Machine-learning estimates, not calculations

1. HfO2 (Pca21), Ti substituting for Hf next to a Hf interstitial: estimated HSE06 (remark: shallow levels aren't counted) transition level above valence band (+2/+1) 4.21 eV